{"formula": "InAlP (In fraction 0.875)/In₀.₅Al₀.₁₂₅Ga₀.₃₇₅As₀.₅P₀.₅ heterojunction (substrate: InP(110))", "xc": "ML-HSE06 + SOC", "remark": "this method failed a lab check", "conduction-band edge of In₀.₅Al₀.₁₂₅Ga₀.₃₇₅As₀.₅P₀.₅ above that of In₀.₈₇₅Al₀.₁₂₅P [eV]": -0.17}
{"formula": "ZnCdSe (Zn fraction 0.3125)/GaAsP (P fraction 0.1875) heterojunction (substrate: InP(001))", "xc": "ML-HSE06 + SOC", "remark": "this method failed a lab check", "conduction-band edge of GaAs₀.₈₁₂₅P₀.₁₈₇₅ above that of Zn₀.₃₁₂₅Cd₀.₆₈₇₅Se [eV]": 0.21}
{"formula": "GaSb/MgS0.5Se0.25Te0.25 on InP(001)", "xc": "ML-HSE06 + SOC", "remark": "this method failed a lab check", "conduction-band edge of MgS₀.₅Se₀.₂₅Te₀.₂₅ above that of GaSb [eV]": 0.18}
{"formula": "GaAs0.75P0.25/In0.125Al0.875As on GaAs(001)", "xc": "ML-HSE06 + SOC", "remark": "this method failed a lab check", "conduction-band edge of In₀.₁₂₅Al₀.₈₇₅As above that of GaAs₀.₇₅P₀.₂₅ [eV]": 0.00}
{"formula": "SiGe (Ge fraction 0.78125)/silicon heterojunction (substrate: Si(001))", "xc": "ML-HSE06 + SOC", "remark": "this method failed a lab check", "conduction-band edge of Si above that of Si₀.₂₁₈₇₅Ge₀.₇₈₁₂₅ [eV]": -0.29}
{"formula": "InAlAs (In fraction 0.125)/GaAs₀.₇₅P₀.₁₂₅Sb₀.₁₂₅ heterojunction (substrate: InP(001))", "xc": "ML-HSE06 + SOC", "remark": "this method failed a lab check", "conduction-band edge of GaAs₀.₇₅P₀.₁₂₅Sb₀.₁₂₅ above that of In₀.₁₂₅Al₀.₈₇₅As [eV]": -0.43}
{"formula": "Zn0.5Cd0.5Se/InP on Zn0.5Cd0.5Se(001)", "xc": "ML-HSE06 + SOC", "remark": "this method failed a lab check", "conduction-band edge of InP above that of Zn₀.₅Cd₀.₅Se [eV]": 0.04}
{"formula": "InSb/Al0.5625Ga0.4375As0.125Sb0.875 on InP(110)", "xc": "ML-HSE06 + SOC", "remark": "this method failed a lab check", "conduction-band edge of Al₀.₅₆₂₅Ga₀.₄₃₇₅As₀.₁₂₅Sb₀.₈₇₅ above that of InSb [eV]": 0.59}